Machine-learning estimates, not calculations

Within estimated HSE06, a defect pair of vanadium at an interstitial site and the Si self-interstitial in 4H-silicon carbide (remark: shallow levels aren't counted) is found to have a (-/0) thermodynamic transition level above the valence band edge of 2.82 eV.

Te in place of one O atom next to a Cu interstitial in monoclinic HfO2 was studied in ML-estimated HSE06 (remark: shallow levels aren't counted), where its location of ε(+4/+2) above the valence band edge equals 1.5 eV.